Estimated by a model fitted to DFT

compound & space group & system & theory & remark & result \\
\hline
alpha-quartz GeO₂ & P3₁21, trigonal & pair made of a substitutional strontium impurity at the germanium site and a substitutional hafnium impurity at the germanium site & estimated HSE06 & shallow levels aren't counted & (-1/0) defect level above the top of the valence band 2.5 eV \\
rhombohedral LiTaO₃ & - & tungsten diffusing interstitially, charge state +1 & ML-predicted HSE06 & - & migration barrier 1.99 eV \\
monoclinic HfO2 & P21/c & Fe on Hf's site next to Sn on Hf's site & estimated HSE06 & - & association energy (Fe_Hf⁺¹ + Sn_Hf⁺¹ ⇌ (Fe_Hf-Sn_Hf)⁺², positive if bound) -0.08 eV \\
wurtzite ZnO & P63mc & interstitial C next to interstitial F & ML-predicted HSE06 & shallow levels aren't counted & (0/+1) defect level above the top of the valence band 1.82 eV \\
2H-WS2 & P63/mmc & C on S's site next to interstitial Cu & ML-HSE06 & - & association energy (C_S⁻¹ + Cuᵢ⁺¹ ⇌ (C_S-Cuᵢ)⁰, positive if bound) 1.36 eV \\
Si & Fd-3m & Fe migration by the vacancy mechanism, diamond-cubic, on Si's site, paired with a vacancy of Si, charge -1 & surrogate r2SCAN & - & migration barrier 1.31 eV \\
corundum (Al₂O₃) & - & pair made of a substitutional lithium impurity at the aluminum site and a substitutional silver impurity at the aluminum site & estimated HSE06 & - & association energy (Fermi energy at the conduction band edge, positive if bound) -1.57 eV \\
orthorhombic Si₂N₂O & - & phosphorus diffusing interstitially, charge state +3 & ML-predicted HSE06 & - & migration barrier 1.38 eV \\
tetragonal SrTiO₃ & - & pair made of a nickel interstitial and a substitutional zirconium impurity at the titanium site & ML-estimated HSE06 & shallow levels aren't counted & (0/+1) defect level above the top of the valence band 2.96 eV \\
Si3N4 & P63/m & As migration by the interstitial mechanism, β-phase, charge 0 & ML-predicted r2SCAN & - & migration barrier 0.26 eV \\
cubic Y₂O₃ & - & pair made of a manganese interstitial and a substitutional carbon impurity at the oxygen site & estimated HSE06 & - & association energy (C_O⁻¹ + Mnᵢ⁰ ⇌ (C_O-Mnᵢ)⁻¹, positive if bound) 1.62 eV \\
α-quartz SiO2 & P3221 & Al on Si's site next to interstitial O & ML-HSE06 & shallow levels aren't counted & (-1/0) defect level above the top of the valence band 2.78 eV \\
rutile SnO₂ & P4₂/mnm, tetragonal & pair made of a hydrogen interstitial and a substitutional magnesium impurity at the tin site & surrogate HSE06 & - & association energy (Mg_Sn⁻¹ + Hᵢ⁺¹ ⇌ (Mg_Sn-Hᵢ)⁰, positive if bound) 1.06 eV \\
4H-SiC & P63mc & Bi on C's site next to interstitial C & ML-HSE06 & - & association energy (Bi_C⁺¹ + Cᵢ⁺¹ ⇌ (Bi_C-Cᵢ)⁺², positive if bound) 0.2 eV \\
HfZrO4 & Pc & Al on Zr's site next to a vacancy of Zr, an ordered alloy & estimated HSE06 & - & association energy (Fermi energy at mid-gap, positive if bound) 0.06 eV \\
2H-WSe₂ & - & pair made of a substitutional nitrogen impurity at the selenium site and a substitutional cadmium impurity at the tungsten site & ML-estimated HSE06 & - & association energy (Cd_W⁻² + N_Se⁻¹ ⇌ (Cd_W-N_Se)⁻³, positive if bound) -0.61 eV \\